# Values estimated by a neural network for possibly hypothetical materials

We ran ML-r²SCAN+rVV10 on Fm-3m Ac(111) on P63/mmc ScAl3C3(0001) (remark: this method failed a lab check) and found that its work of separation is 2.01 J/m².
We ran ML-r²SCAN and r²SCAN+rVV10 on monoclinic Ba2As7I (P21/m) and found that its static dielectric constant is 12.6.
We ran ML-DFT-HSE06 on rhombohedral C15H24CrN3 (R3) and found that its estimated band gap is 4.54 eV.
We ran ML-DFT-r2SCAN on an amorphous SiO2/HfO2 gate stack with 75% Cs–25% In oxide dipole layer (remark: a learned potential made the glass; this method failed a lab check; the HfO2 is largely crystalline) and found that its threshold shift is -1.819 V.